1. K19Rb3Mn3P4S11 (space group P212121): ML-r²SCAN+rVV10 electron band mass 6.5 m₀
2. Rb2MgO2 (space group P212121, #19): ML-r²SCAN electron band mass 0.41 m₀
3. CsTlBr3 (space group Fm-3m, #225): ML-r²SCAN+rVV10 electron band mass 0.28 m₀
4. Mg2ZrMoN4 (space group P-1, #2): ML-r²SCAN electron band mass 0.78 m₀